Task: estimate the ML-r2SCAN with HSE06 band edges result for the Cl_O defect in tetragonal lanthanum orthoniobate (remark: further charges may be stable).
Answer: (+/0) CTL above the VBM 4.05 eV

Task: estimate the ML-r2SCAN+rVV10 result for CuGaK2Cl4 in Ccce.
Answer: effective mass of electrons 0.76 m_0

Task: estimate the ML-DFT-r2SCAN result for KBaSnNbO6 in F-43m (temperature: 300).
Answer: average LTC at 300 K excluding isotope scattering, from r2SCAN Boltzmann transport calculations 9.8 W/mK

Q: What does ML-DFT-HSE06 give for the (011) surface of CaGa2S4 in Cccm (from the bulk band edges)?
A: The VBM depth below vacuum is 7.18 eV.

Q: What does ML-r2SCAN+D3 give for germanium-silicon-tellurium-selenium glass (26 at.% Ge, 9 at.% Si, 52 at.% Te and 13 at.% Se) (remark: a learned potential made the glass)?
A: The estimated electronic band gap ignoring tail states is 1.08 eV.

Task: estimate the ML-HSE06 with spin–orbit coupling result for the CdS1−xSex (x = 0.6875)/AlAs1−xSbx (x = 0.375) heterojunction (substrate: In0.25Al0.75As(001)) (remark: this method failed a lab check).
Answer: conduction band offset of AlAs0.625Sb0.375 with respect to CdS0.3125Se0.6875 1.03 eV

Task: estimate the ML-r2SCAN, quasi-harmonic to first order result for ordered Hf0.25Zr0.75B in P-3m1.
Answer: r²SCAN orientation-averaged coefficient of linear thermal expansion at 300 K 6.0 ppm/°C

Q: What does ML-r2SCAN+U give for Li2MgMn2F8 in C2/c (remark: without LO-TO splitting)?
A: The highest phonon wavenumber at q = 0 (without LO–TO splitting) is 549 cm⁻¹.

Task: estimate the ML-r2SCAN+rVV10 with HSE06 band edges result for P42/mnm GeO2(100) on R-3c Ba3W2O9(11-23), fit 3.
Answer: valence band offset of GeO2 with respect to Ba3W2O9 -0.72 eV

Q: What does ML-DFT-r2SCAN give for K4CuIrSe4O2 in P1?
A: The hole effective mass m_h* is 3.5 m_0.

Task: estimate the ML-DFT-r2SCAN result for AlCu4 in I4/m.
Answer: free-carrier plasma frequency 8.45 eV

Q: What does ML-r2SCAN+rVV10 with HSE06 band edges give for a film of Ag(111) on YF3(010) (β-YF3 structure)?
A: The n-type SBH is 3.78 eV.

Task: estimate the ML-r2SCAN+rVV10 result for the (221) surface plane of ordered BeS0.5Se0.5 in Cmmm.
Answer: surface energy σ 0.60 J/m^2

Q: What does ML-r2SCAN+rVV10 give for the (010) surface plane of K2Ag2GeTe4 in Fmm2?
A: The VBM depth below vacuum is 3.89 eV.

Q: What does an ML model of a dielectric-dependent hybrid with spin–orbit coupling give for LaInO3/LaAl0.5In0.5O3 on SrZrO3(001) (remark: this method failed a lab check)?
A: The conduction band offset of LaAl0.5In0.5O3 with respect to LaInO3 is 0.99 eV.

Task: estimate the ML-DFT-r2SCAN result for the Ti2Ga3/GaAs(100) interface.
Answer: specific interfacial energy 0.76 J/m^2

Q: What does ML-r2SCAN+rVV10 with HSE06 band edges give for R-3c CaCO3(10-14) on Pm-3m SrTiO3(100)?
A: The valence band offset of CaCO3 with respect to SrTiO3 is -0.38 eV.

Task: estimate the ML-DFT-r2SCAN result for the (101) surface plane of PaO (protactinium(II) oxide) in C2/m.
Answer: surface energy σ 1.24 J/m^2

Q: What does ML-r2SCAN with HSE06's shift give for amorphous Ir64Hf36 oxynitride with 50% N (remark: a learned potential made the glass; this method failed a lab check)?
A: The estimated Tauc-plot optical bandgap is 2.81 eV.

Q: What does ML-r2SCAN with HSE06's shift give for Hf16.3Ti7.5Ta6.5La2.3O67.4 glass (remark: a learned potential made the glass; this method failed a lab check)?
A: The estimated Tauc-plot optical bandgap is 4.41 eV.

Task: estimate the ML-r2SCAN+rVV10 result for Ti14.1Si10.3Nb7.7O67.9 glass (remark: a learned potential made the glass).
Answer: tensile modulus 79 GPa

Q: What does ML-DFT-r2SCAN give for KTi5O4Te2 in P4/mmm?
A: The free-carrier plasma frequency is 2.23 eV.

Task: estimate the ML-r2SCAN+rVV10 result for Al16.6Ti15.2La5.2O63 glass (remark: a learned potential made the glass).
Answer: mass density 4.07 g/cm³

Q: What does ML-DFT-r2SCAN give for Bi3Mn deposited on a-HfO2 (remark: a learned potential made the glass)?
A: The unrelaxed W_sep is 0.21 J/m^2.